Machine-learning estimates, not calculations

Crystal  Case  Theory  Stabilization energy of the pair in Pd_Si(0) + Ni_i(0) → Pd_Si–Ni_i(0) [eV]
3C-SiC  complex of interstitial Ni and substitutional Pd on the Si site at nearest-neighbour separation  estimated HSE06  1.28